Machine-learning estimates, not calculations

{"formula": "Cd(0001)–MoSi-ended A15-type Mo3Si(001) interface", "xc": "estimated r2SCAN+rVV10", "remark": "this method has passed no lab check, and failed one on pairs that react", "ideal work of separation (W_sep) [J m⁻²]": 1.81}
{"formula": "orthorhombic Ru4Si3(001)/α-Li3N(10-10) interface", "xc": "estimated r2SCAN+rVV10", "remark": "this method failed a lab check: work of separation", "separation work [J m⁻²]": 1.69}
{"formula": "R-3m Y2C(10-14) on C2/c Ta6S(001)", "xc": "estimated r2SCAN+rVV10", "separation work [J m⁻²]": 2.93}
{"formula": "fcc Pt(100)/rhombohedral CuRhO2(01-12) interface", "xc": "estimated r2SCAN+rVV10", "remark": "this method failed a lab check: work of separation", "separation work [J m⁻²]": 2.5}